Calculated results with some random noise added

rutile TiO2, complex of the H interstitial and the O vacancy at nearest-neighbour separation
functional: approximate HSE06
remark: sensitive to the host's soft mode; the atom fills the vacancy
fixed-charge binding energy for v_O(0) + H_i(0) → v_O–H_i(0): 0.77 eV

wurtzite GaN, F_i defect with C occupying one Ga site as its nearest neighbour
functional: approximate HSE06
remark: C_Ga–F_i can rearrange into a lower defect; F_i can rearrange into a lower defect
energy lowering upon pairing, C_Ga(+1) + F_i(0) → C_Ga–F_i(+1): 1.9 eV

silicon, Sb on Si's site next to a vacancy of Si
functional: approximate HSE06
remark: the host may rearrange around v_Si(-2)
binding energy (Fermi level at the conduction band's bottom): 1.44 eV

tetragonal SrTiO3, niobium in place of one titanium atom paired with a vacant titanium site
functional: approximate HSE06
remark: sensitive to the host's soft mode; the perfect host can distort, which the reference lacks; the host may rearrange around Nb_Ti–v_Ti(+1); Nb_Ti–v_Ti can rearrange into a lower defect; the host may rearrange around v_Ti(0); v_Ti can rearrange into a lower defect
binding energy (positive if they attract) (Fermi level at the host's own trapped hole's level): 0.09 eV

beta-Ga2O3 [C2/m], single Li atom replacing Ga next to substitutional Li on the Ga site
functional: approximate HSE06
remark: the host may rearrange around Li_Ga–Li_Ga(+1)
binding energy of the +1 complex: 2.03 eV

polar orthorhombic HfO2, Ta substituting for Hf paired with a H atom at an interstitial site
functional: approximate HSE06
pair binding energy for a Fermi level at the host's own trapped hole's level: -0.44 eV

germanium, nearest-neighbour configuration of substitutional P on the Ge site and an extra O atom between lattice sites
functional: approximate HSE06
energy released by the reaction P_Ge(+1) + O_i(0) → P_Ge–O_i(+1): 0.67 eV

wurtzite ZnO [P63mc], Zn vacancy beside substitutional Cu on the Zn sublattice
functional: approximate HSE06
binding energy of the neutral pair: 0.4 eV

wurtzite BeO, B on the Be sublattice immediately neighbouring the V_Be defect
functional: approximate HSE06
binding energy (positive if they attract) (B_Be(+1) + v_Be(0) → B_Be–v_Be(+1)): 0.73 eV

HfZrO4 [Pc], substitutional La on the Hf sublattice beside Al in place of one Zr atom, an ordered alloy
functional: approximate HSE06
remark: the host may rearrange around Al_Zr–La_Hf(+1); the host may rearrange around La_Hf(+1)
binding energy of the complex formed via Al_Zr(0) + La_Hf(+1) → Al_Zr–La_Hf(+1): 1.26 eV

4H-SiC [P63mc], complex of chlorine on the carbon site and a nitrogen interstitial
functional: approximate HSE06
remark: N_i can rearrange into a lower defect
binding energy in the neutral charge state: 2.71 eV

rutile SnO2 [P42/mnm], indium replacing a tin atom beside a gallium atom occupying a tin site
functional: approximate HSE06
remark: the host may rearrange around Ga_Sn–In_Sn(0)
binding energy (positive if they attract) (Fermi level at the valence band's top): 0.11 eV